Neural-network predictions for possibly hypothetical materials (not first-principles results):

Calculations on AgLi₃Sr₃ (space group Imm2) with ML-r²SCAN yield an interband contribution to ε_2 at 0.5 eV of 77.